{"formula": "C13F18N4S", "sg": "P-1", "xc": "ML-r2SCAN+rVV10 shifted to the HSE06 gap", "birefringence at 589 nm": 0.4}
{"formula": "BaSeO3", "sg": "P2_1/m", "xc": "ML-HSE06", "reflectance below the gap": 0.08}